melt-quenched amorphous Se53Ge34Sb13 was studied in ML-r2SCAN+D3 (remark: a learned potential made the glass), where its energy of formation per atom equals -0.13 eV atom⁻¹.